Surrogate-model predictions

## α-Al2O3 (R-3c), single In atom replacing Al and a single Zr atom replacing Al on neighbouring sites
ML-predicted HSE06 results
defect-pair binding energy for In_Al(-2) + Zr_Al(-1) → In_Al–Zr_Al(-3): 0.83 eV

## bixbyite In2O3 (Ia-3), complex of one Ga atom in place of a host In atom and P substituting for O at nearest-neighbour separation
ML-predicted HSE06 results
pair binding energy for a Fermi level at the conduction band's bottom: 0.52 eV